compound & space group & method & effective mass (holes) [m_0] \\
\hline
Ta3SeIBr6 & P3m1 & ML-r2SCAN+rVV10 & 7.7 \\
WZnCa$_2$O$_6$ & C2/m & ML-r2SCAN & 1.58 \\
V$_2$TiGaO$_6$ & R3 & ML-r2SCAN+U & 7.7 \\
ZnCaTl$_2$Br$_6$ & P4mm & ML-r2SCAN+rVV10 & 1.49 \\
alpha-TbB$_3$O$_6$ & - & ML-r2SCAN & 2.29 \\
C$_4$H$_{14}$N$_2$O$_{16}$Se$_6$Zn$_2$ & P-1 & ML-r2SCAN+rVV10 & 6.5 \\
Pd$_3$Rb$_2$S$_4$ & Fmmm & ML-r2SCAN & 2.06 \\
Zr$_7$GdO$_{15}$F & Cm & ML-r2SCAN & 5.0 \\